# Predictions of a model fitted to DFT for known or invented materials (not simulated directly)

Crystal	Symmetry	Case	Method	Remark	Result
NiHfO4	I41md	neutral Ni vacancy, Ni-rich	ML-DFT (r2SCAN)	-	defect formation energy 6.34 eV
CaAsN	P21/m	(30-1) surface	ML-RPBE	-	adsorption energy of H by RPBE -0.30 eV
amorphous Sb53As47	-	-	ML-r2SCAN+rVV10	a learned potential made the glass	density 5.80 g/cm³
SrNiBi3 (010) surface	Pmn2_1	-	ML-RPBE	-	adsorption energy of O by RPBE 0.16 eV
Ir(001)/B-type pentoxide-structured Nb2O5(100) interface	-	-	ML-r2SCAN+rVV10 with HSE06 band edges	-	electron barrier 0.94 eV
a-Ge0.46Sb0.13Te0.17Se0.24	-	-	an ML model of a learned potential	-	density 5.11 g/cm³
GaN(110) [F-43m] covered by Sr(10-11) [P6_3/mmc]	-	-	ML-r2SCAN+rVV10 with HSE06 band edges	this method failed a lab check	electron barrier 0.94 eV
Mg3P2(110) [Ia-3] covered by Ni3Ge(111) [Pm-3m]	-	-	ML-r2SCAN+rVV10 with HSE06 band edges	this method failed a lab check	electron barrier 0.37 eV
La4ZnIn4GaSn	Fm-3m	-	ML-DFT (r2SCAN)	-	estimated band gap 0.00 eV
Al5C3As	P6_3/mmc	O-on-As substitution, in the growth environment that most promotes this defect	ML-r2SCAN with HSE06 band edges	further charges may be stable	formation energy with Fermi level in mid gap 1.85 eV
Ca3Zn2In7	R-3m	-	ML-DFT (r2SCAN)	-	plasma frequency 5.19 eV
Na(110) on CaO(110) (rock salt structure)	-	-	ML-r2SCAN+rVV10 with HSE06 band edges	-	electron barrier 1.45 eV
CaNb on an amorphous ZrO2 substrate	-	-	ML-DFT (r2SCAN)	a learned potential made the glass	unrelaxed work of separation 3.26 J/m²
Cs6NaCeV2F14	R3	-	ML-r2SCAN+U	-	mean electron mass 9.5 m_e
Mg2Zn	C2/c	-	ML-DFT (r2SCAN)	-	plasma frequency 6.44 eV
NaI(100) [Fm-3m] covered by Co2AlSi2(01-11) [P-3m1]	-	-	ML-r2SCAN+rVV10 with HSE06 band edges	this method failed a lab check	electron barrier 2.38 eV